compound	space group	system	functional	remark	result
tetragonal AlKSiS4	#82	-	ML-r2SCAN+rVV10	without LO-TO splitting	ω_max(Γ) 567 cm-1
W3Cr/ZrO2	-	-	ML-r2SCAN meta-GGA	a learned potential made the glass; this method failed a lab check	eWF 4.04 eV
a-La78W15N7	-	-	ML-r2SCAN meta-GGA	a learned potential made the glass	formation energy -0.02 eV atom⁻¹
monolayer ZrS2 on Mg(0001)	-	-	ML-r2SCAN+rVV10 with HSE06 band edges	this method failed a lab check	barrier height Φ_Bn 0.34 eV
trigonal AcGeTaO6	#149	-	ML-PBE0	-	ε(0) 19.0
rhombohedral RuIrFe2Ba4S6O6	#166	-	ML-r2SCAN+U	-	intraband plasma frequency 0.90 eV
monolayer MoSSe (S side down) on Pb(100)	-	-	ML-r2SCAN+rVV10 with HSE06 band edges	this method failed a lab check	barrier height Φ_Bn 0.27 eV
triclinic CuCd7NbBaSi10O34	#1	-	ML-r2SCAN meta-GGA	-	formation energy from the elements -2.37 eV atom⁻¹
amorphous 93.6HfO2·3.2Ta2O5·3.2Y2O3	-	-	ML-r2SCAN+rVV10	a learned potential made the glass	mass per unit volume 9.22 g/cm3
monoclinic Ga2AlSb3(010)	#9	from the bulk band edges	ML-HSE06 hybrid DFT	-	IP 4.91 eV
Ca0.5Pb0.5Zr0.25Hf0.75O3/SrZrO3, pseudomorphic on La0.5Bi0.5Sc0.5Lu0.5O3(001)	-	-	an ML model of a dielectric-dependent hybrid + spin-orbit coupling	this method failed a lab check	CBO (SrZrO3 relative to Ca0.5Pb0.5Zr0.25Hf0.75O3) 0.03 eV
Hf(10-11) (P63/mmc)/PdSb2(110) (Pa-3)	-	-	ML-r2SCAN+rVV10	this method failed a lab check	work of separation per unit area 3.19 J/m²
orthorhombic Tl2Se3	#36	-	ML-r2SCAN meta-GGA	-	high-frequency dielectric constant ε_∞ (r2SCAN) 11.4
orthorhombic V3Ba5IO12	#59	-	ML-r2SCAN meta-GGA	without LO-TO splitting	ω_max(Γ) 907 cm-1
monoclinic AuMnSi2	#4	-	ML-r2SCAN, quasi-harmonic to first order	-	r²SCAN orientation-averaged coefficient of linear thermal expansion at room temperature 15.3 ppm/°C
amorphous 56.5SnO2·38.7ZnO·4.7Ga2O3	-	-	ML-r2SCAN meta-GGA	a learned potential made the glass	total dielectric constant (electronic + ionic) 14.4
rhombohedral Sr2MgB2O6	#166	O vacancy	ML-HSE06 hybrid DFT	further charges may be stable	acceptor ionization energy (0/−) 5.48 eV
Na6InGa7As10	Fmm2	-	ML-r2SCAN meta-GGA	-	high-frequency dielectric constant ε_∞ (r2SCAN) 10.1
tetragonal Sn2Cu4Ca	#140	-	ML-r2SCAN meta-GGA	-	bulk modulus B 88 GPa
CsBi2CuSe4	Cmc21	(130) surface	ML-r2SCAN+rVV10	-	IP 4.28 eV
tetragonal RhMn14Si	#107	-	ML-r2SCAN meta-GGA	-	estimated band gap E_g 0.00 eV
orthorhombic In2SrSe4	#70	Mg-on-In substitution	ML-HSE06 hybrid DFT	further charges may be stable	acceptor ionization energy (0/−) 0.36 eV
β-Ga1.5In0.5O3/β-Ga0.75Al1.25O3, pseudomorphic on β-Al0.25In0.5Ga1.25O3(−201)	-	-	an ML model of a dielectric-dependent hybrid + spin-orbit coupling	this method failed a lab check	VBO (β-In0.5Ga1.5O3 relative to β-Al1.25Ga0.75O3) 0.40 eV
tetragonal CuRhMg4(110)	#97	-	ML-r2SCAN meta-GGA	-	work function φ 3.44 eV
Rb2Fe2O(AsO4)2	Pnma	(112) surface	ML-r2SCAN+U	-	surface energy per unit area 0.64 J/m²
NaSb0.75Ta0.25O3/AgNbO3, pseudomorphic on SrSnO3(001)	-	-	an ML model of a dielectric-dependent hybrid + spin-orbit coupling	this method failed a lab check	CBO (AgNbO3 relative to NaTa0.25Sb0.75O3) -0.17 eV
Ca2ZnN2	I4/mmm	-	ML-r2SCAN meta-GGA	without LO-TO splitting	ω_max(Γ) 704 cm-1
BaF2(110) (Fm-3m)/ZrSiO4(110) (I41/amd)	-	-	ML-r2SCAN+rVV10	this method failed a lab check	work of separation per unit area 0.77 J/m²
Ti9C2Sb4	P-3c1	(10-12) surface	ML-RPBE	-	CO adsorption energy (RPBE) -2.42 eV
I4/mmm In(001) on Pnma La2TiO5(001)	-	-	ML-r2SCAN+rVV10 with HSE06 band edges	this method failed a lab check	barrier height Φ_Bn 1.30 eV
triclinic Ca2B5O9F·H2O	#1	-	ML-r2SCAN meta-GGA	-	high-frequency dielectric constant 2.66
tetragonal FeNa6O4	#137	-	ML-r2SCAN+U	-	hole effective mass 20.0 m_e